Surrogate-model predictions for materials that may not exist (not calculations):

CoAl (110) coating on Si<sub>2</sub>N<sub>2</sub>O (110) (sinoite type)
functional: ML-r2SCAN+rVV10 with HSE06 band edges
n-type Schottky barrier: 4.08 eV

Y (0001) coating on Na<sub>2</sub>O (111) (antifluorite type)
functional: ML-r2SCAN+rVV10 with HSE06 band edges
n-type Schottky barrier: 0.81 eV

Cu (111) coating on TiO<sub>2</sub> (101) (anatase structure)
functional: ML-r2SCAN+rVV10 with HSE06 band edges
n-type Schottky barrier: 0.15 eV

Pt (111) coating on LaAlO<sub>3</sub> (11−20) (rhombohedral perovskite type)
functional: ML-r2SCAN+rVV10 with HSE06 band edges
n-type Schottky barrier: 2.35 eV

Ir(111) on La2SiO5(−101) (X1 oxyorthosilicate structure)
functional: ML-r2SCAN+rVV10 with HSE06 band edges
n-type Schottky barrier: 3.49 eV

Ni (001) coating on YAlO<sub>3</sub> (100) (orthorhombic perovskite type)
functional: ML-r2SCAN+rVV10 with HSE06 band edges
n-type Schottky barrier: 3.29 eV

Zr(0001) on NaCl(001) (rock salt structure)
functional: ML-r2SCAN+rVV10 with HSE06 band edges
n-type Schottky barrier: 1.72 eV

V (110) coating on ZrSiO<sub>4</sub> (100) (zircon type)
functional: ML-r2SCAN+rVV10 with HSE06 band edges
n-type Schottky barrier: 1.76 eV

Pt (001) coating on BN (0001) (layered boron nitride structure)
functional: ML-r2SCAN+rVV10 with HSE06 band edges
n-type Schottky barrier: 4.06 eV

Ag (001) coating on La-terminated La<sub>2</sub>SiO<sub>5</sub> (010) (X1 oxyorthosilicate type)
functional: ML-r2SCAN+rVV10 with HSE06 band edges
n-type Schottky barrier: 2.52 eV

Cu(001) on Sr-ended SrZrO3(010) (orthorhombic perovskite structure)
functional: ML-r2SCAN+rVV10 with HSE06 band edges
n-type Schottky barrier: 1.88 eV

Pt3Sn(111) on PbO(001) (litharge structure)
functional: ML-r2SCAN+rVV10 with HSE06 band edges
n-type Schottky barrier: 0.88 eV

Ni (111) coating on BeAl<sub>2</sub>O<sub>4</sub> (100) (olivine type)
functional: ML-r2SCAN+rVV10 with HSE06 band edges
n-type Schottky barrier: 5.25 eV

Mo(110) on NaTaO3(010) (orthorhombic perovskite structure)
functional: ML-r2SCAN+rVV10 with HSE06 band edges
n-type Schottky barrier: 0.13 eV

Pb (111) coating on LaOBr (001) (matlockite type)
functional: ML-r2SCAN+rVV10 with HSE06 band edges
n-type Schottky barrier: 1.25 eV

Ta (110) coating on LiYF<sub>4</sub> (112) (scheelite type)
functional: ML-r2SCAN+rVV10 with HSE06 band edges
n-type Schottky barrier: 3.61 eV

Al(001) on SrMoO4(112) (scheelite structure)
functional: ML-r2SCAN+rVV10 with HSE06 band edges
n-type Schottky barrier: 0.62 eV

Cu (001) coating on MgF<sub>2</sub> (110) (rutile type)
functional: ML-r2SCAN+rVV10 with HSE06 band edges
n-type Schottky barrier: 2.80 eV

Os (0001) coating on CaTiO<sub>3</sub> (100) (orthorhombic perovskite type)
functional: ML-r2SCAN+rVV10 with HSE06 band edges
n-type Schottky barrier: 0.33 eV

La(001) on ZrO2(210) (polar orthorhombic hafnia structure)
functional: ML-r2SCAN+rVV10 with HSE06 band edges
n-type Schottky barrier: 0.89 eV

TiN(001) on SrO-ended SrTiO3(001) (cubic perovskite structure)
functional: ML-r2SCAN+rVV10 with HSE06 band edges
n-type Schottky barrier: 0.08 eV

Mo (110) coating on LiTaO<sub>3</sub> (11−20) (lithium niobate type)
functional: ML-r2SCAN+rVV10 with HSE06 band edges
n-type Schottky barrier: 1.18 eV

Fe (110) coating on Sr-terminated SrZrO<sub>3</sub> (010) (orthorhombic perovskite type)
functional: ML-r2SCAN+rVV10 with HSE06 band edges
n-type Schottky barrier: 1.41 eV

CuZn(110) on ZrO2(001) (baddeleyite structure)
functional: ML-r2SCAN+rVV10 with HSE06 band edges
n-type Schottky barrier: 1.20 eV